Properties predicted by machine learning for materials that may not exist (not calculations)

We ran ML-r²SCAN+rVV10 on monoclinic Ni2P2O7 (space group P21/c) and found that its saturation magnetization is 0.001 T.